Output of a DFT surrogate for real and hypothetical materials (not calculations):

[ML-DFT-r2SCAN] Si3MoN6 [P1, #1]: predicted energy band gap = 1.18 eV
[ML-DFT-r2SCAN] B dissolved in Al at 400 K: segregation free energy at grain boundaries (ΔF_seg) = -0.88 eV